Estimates, from a fitted model

Columns: ML-estimated direct gap [electronvolts]; ML-estimated mean atomic volume [Å³ per atom]
FeS4Y2, 1.39, 23
C2K2Mn, 2.12, 22
BaTiN2, 1.85, 16.2
HfPF, 1.57, 15.7
Zn3Si3Ag7PS15, 3.25, 21
Ga0.9Si0.1Sb, 0.93, 28
Cs2AgBiBr4.18I1.82, 2.40, 38
SrScCuO3, 3.74, 14.1
Pb0.55Sr0.45Ti0.995Mn0.005O3, 3.54, 12.3
Al2CsMgS6Sm, 3.72, 25
IrS3Si3, 2.06, 17.6
Mo0.86Y0.14S2, 1.02, 18.4
AgSnCuSe3, 0.74, 25
Fe0.82V1.18O3, 1.36, 10.6
aluminium monoselenide (AlSe), 3.05, 24
RhSbV, 0.65, 17.7
NiP3Si3, 1.30, 16.6
SnH12C2N6F6, 6.65, 9.5
La1.03Bi0.97S3, 1.31, 25
BaTe0.3F1.7, 4.11, 22
Ca2Te2O7, 4.11, 13.4
La0.34Bi1.66S3, 1.31, 25
Zn0.8Hg0.2O, 2.08, 12.8
AlMgO2 (R-3m), 4.90, 9.8